Predictions of a model fitted to DFT for materials that may not exist.

Task: estimate the ML model of the study of adsorption in HSE06+D4 (starting from r2SCAN's structures) result for a (114)-oriented surface of Cu-Rh-Pt compound CuRh4Pt3 in #139.
Answer: adsorption energy of sulfur from HSE06 with the D4 dispersion correction -2.4 eV

Q: What does an ML model of the study of adsorption in HSE06 (starting from r2SCAN's structures) give for a (110)-oriented surface of gallium tin oxide GaSn15O32 in #69?
A: The Ead of H using HSE06 is -2.4 eV.

Task: estimate the ML-RPBE result for a (041)-oriented surface of Ca2GeO4 in #63.
Answer: E_ads(H) from RPBE 0.7 eV

Task: estimate the ML-RPBE result for a (101)-oriented surface of Al-Cu-Ga compound Al2Cu2Ga in #136.
Answer: E_ads(N) from RPBE -0.2 eV

Q: What does ML-RPBE give for a (001)-oriented surface of Mn-Nb-Re compound MnNb2Re in #71?
A: The E_ads(H) from RPBE is -0.8 eV.

Task: estimate the ML-RPBE result for a (20-21)-oriented surface of titanium tungsten phosphide TiW3P4 in #187.
Answer: E_ads(H) from RPBE -0.8 eV

Q: What does ML-r2SCAN give for a (010)-oriented surface of La-Ni-In compound LaNiIn2 in #63?
A: The ΔE_H* (r2SCAN) is -0.4 eV.

Q: What does ML-RPBE give for a (001)-oriented surface of Mg-Zr-Ni-Co compound Mg2Zr3Ni17Co6 in #123?
A: The E_ads(H) from RPBE is -0.5 eV.

Q: What does ML-RPBE give for the (110) surface of GaNi11Pd in C2/m?
A: The E_ads of OH (RPBE) is -0.1 eV.

Task: estimate the ML model of the study of adsorption in HSE06 (starting from r2SCAN's structures) result for the (101) surface of TiO2 in Pnma.
Answer: OH adsorption energy (HSE06) 2.1 eV

Task: estimate the ML model of the study of adsorption in HSE06 (starting from r2SCAN's structures) result for the (100) surface of Sr3GaN in Pm-3m.
Answer: Ead of S using HSE06 -2.9 eV

Q: What does an ML model of the study of adsorption in HSE06 (starting from r2SCAN+rVV10's structures) give for a (110)-oriented surface of TiGa2CuAgSe4 in #3?
A: The Ead of S using HSE06 is -0.2 eV.